Task: estimate the ML model of the study of a defect (r2SCAN+rVV10, against HSE06's band edges) result for an interstitial H atom (H_i) in Ag2AsPTe4 [I-4, No. 82] (remark: further charges may be stable).
Answer: ΔHf of the defect at EF = E_VBM + Eg/2 in its most favorable growth limit 1.18 eV

Task: estimate the ML model of the study of a defect (r2SCAN, against HSE06's band edges) result for interstitial H in ErVO4 [I41/a] (remark: further charges may be stable).
Answer: ΔHf of the defect at EF = E_VBM + Eg/2 in its most favorable growth limit 0.37 eV

Task: estimate the ML-r2SCAN with HSE06 band edges result for Nb on U's site in Li3UV2S6 [C2/m] (in the growth that favours it most) (remark: further charges may be stable).
Answer: formation energy for EF in the middle of the band gap 0.68 eV

Task: estimate the ML-r2SCAN+rVV10 with HSE06 band edges result for Sb vacancy in BAl2Sb3 [Cc] (in the growth that favours it most) (remark: further charges may be stable).
Answer: formation energy for EF in the middle of the band gap 3.14 eV

Task: estimate the ML model of the study of a defect (r2SCAN+rVV10, against HSE06's band edges) result for a Tl atom occupying a Pb lattice site (TlPb) in PbS [Pnma, No. 62] (remark: further charges may be stable).
Answer: ΔHf of the defect at EF = E_VBM + Eg/2 in its most favorable growth limit -0.02 eV

Q: What does ML-r2SCAN with HSE06 band edges give for a N atom occupying an O lattice site (NO) in ordered In1.5Ga0.5O3 [Pnma, No. 62] (in the growth that favours it most) (remark: further charges may be stable)?
A: The formation energy for EF in the middle of the band gap is 2.84 eV.

Q: What does an ML model of the study of a defect (r2SCAN+rVV10, against HSE06's band edges) give for F on Se's site in WSe2 [P63/mmc] (remark: further charges may be stable)?
A: The ΔHf of the defect at EF = E_VBM + Eg/2 in its most favorable growth limit is 1.92 eV.

Task: estimate the ML model of the study of a defect (r2SCAN+rVV10, against HSE06's band edges, with one trapped carrier's self-interaction removed) result for a F atom occupying a Te lattice site (FTe) in ordered Cd0.2Zn0.8Te [P3m1, No. 156] (remark: further charges may be stable).
Answer: ΔHf of the defect at EF = E_VBM + Eg/2 in its most favorable growth limit 1.53 eV

Q: What does ML-r2SCAN with HSE06 band edges give for substitutional In (InGe) in Ge [P6_3/mmc, No. 194] (in the growth that favours it most) (remark: further charges may be stable)?
A: The formation energy for EF in the middle of the band gap is 0.34 eV.

Task: estimate the ML-r2SCAN with HSE06 band edges result for a Mg interstitial (Mg_i) in RbMgCl3 [P6_3/mmc, No. 194] (in the growth that favours it most) (remark: further charges may be stable).
Answer: formation energy for EF in the middle of the band gap 0.45 eV

Q: What does ML-r2SCAN with HSE06 band edges give for a Sb interstitial (Sb_i) in ordered Ga0.125Al0.875Sb [P3m1, No. 156] (in the growth that favours it most) (remark: further charges may be stable)?
A: The formation energy for EF in the middle of the band gap is 3.19 eV.

Task: estimate the ML-r2SCAN with HSE06 band edges result for a Sc antisite on the Na site in NaScSe2 [R-3m, no. 166] (in the growth that favours it most) (remark: further charges may be stable).
Answer: formation energy for EF in the middle of the band gap -1.09 eV

Task: estimate the ML-r2SCAN+rVV10 with HSE06 band edges result for an O-on-S antisite defect (OS) in Bi2O2S [Pnma, No. 62] (in the growth that favours it most) (remark: further charges may be stable).
Answer: formation energy for EF in the middle of the band gap 0.72 eV

Q: What does ML-r2SCAN+rVV10 with HSE06 band edges give for a Ge-site vacancy (VGe) in LiGeSe2 [P-1, No. 2] (in the growth that favours it most) (remark: further charges may be stable)?
A: The formation energy for EF in the middle of the band gap is 1.29 eV.

Q: What does ML-r2SCAN with HSE06 band edges give for a Sn atom occupying an In lattice site (SnIn) in LiBi2InS5 [Cmc2_1, No. 36] (in the growth that favours it most) (remark: further charges may be stable)?
A: The formation energy for EF in the middle of the band gap is 0.00 eV.

Task: estimate the ML model of the study of a defect (r2SCAN, against HSE06's band edges) result for a vanadium atom occupying a Mo lattice site in Sr3MoO6 [R-3, No. 148] (remark: further charges may be stable).
Answer: ΔHf of the defect at EF = E_VBM + Eg/2 in its most favorable growth limit 1.66 eV

Task: estimate the ML-r2SCAN with HSE06 band edges result for an interstitial H atom (H_i) in ordered Mg0.5Zn0.5O [Cm, No. 8] (in the growth that favours it most) (remark: further charges may be stable).
Answer: formation energy for EF in the middle of the band gap 0.69 eV

Task: estimate the ML-r2SCAN with HSE06 band edges result for a Sn-site vacancy (VSn) in Al2SnOCl6 [P2_1/c, No. 14] (in the growth that favours it most) (remark: further charges may be stable).
Answer: formation energy for EF in the middle of the band gap 0.99 eV

Task: estimate the ML-r2SCAN with HSE06 band edges result for a Rb atom occupying a Ba lattice site (RbBa) in Ba2ZnSi2O7 [C2/c, No. 15] (in the growth that favours it most) (remark: further charges may be stable).
Answer: formation energy for EF in the middle of the band gap -0.07 eV

Task: estimate the ML-r2SCAN with HSE06 band edges result for an As-site vacancy (VAs) in Zn2Ge2SbAs3 [C2, No. 5] (in the growth that favours it most) (remark: further charges may be stable).
Answer: formation energy for EF in the middle of the band gap 1.66 eV

Task: estimate the ML model of the study of a defect (r2SCAN+rVV10, against HSE06's band edges, with one trapped carrier's self-interaction removed) result for Mg vacancy in Cs2MgS3 [Pbcm] (remark: further charges may be stable).
Answer: ΔHf of the defect at EF = E_VBM + Eg/2 in its most favorable growth limit 0.50 eV

Task: estimate the ML-r2SCAN+rVV10 with HSE06 band edges result for a S-on-Sc antisite defect (SSc) in BiScS3 [Fddd, No. 70] (in the growth that favours it most) (remark: further charges may be stable).
Answer: formation energy for EF in the middle of the band gap 1.48 eV

Q: What does ML-r2SCAN with HSE06 band edges give for O on N's site in CaMg2N2 [P-3m1] (in the growth that favours it most) (remark: further charges may be stable)?
A: The formation energy for EF in the middle of the band gap is 0.46 eV.

Q: What does an ML model of the study of a defect (r2SCAN, against HSE06's band edges) give for an interstitial P atom (P_i) in Sc2Se3 [Fddd, No. 70] (remark: further charges may be stable)?
A: The ΔHf of the defect at EF = E_VBM + Eg/2 in its most favorable growth limit is 2.38 eV.